{"formula": "amorphous indium-gallium-silicon-tellurium (37 at.% In, 14 at.% Ga, 20 at.% Si and 29 at.% Te)", "xc": "ML-r2SCAN+rVV10", "remark": "a learned potential made the glass", "bond length averaged over all bonds [Å]": 2.72}
{"formula": "PtPd9Te2", "sg": "P4/mmm", "xc": "ML-r²SCAN", "stiffness matrix element C44 [GPa]": 48}